# Predictions of a model fitted to DFT for known or invented materials (not first-principles results)

We ran ML-HSE06 on monoclinic Ca5BaS6 (C2/m) and found that its electronic polarisability is 37.1 Å³ per formula unit.
When orthorhombic Cr2MnBaO6 (Aea2) (temperature: 300 K) is calculated with ML-r2SCAN+U, the tunnelling percent of conductivity is 3.4.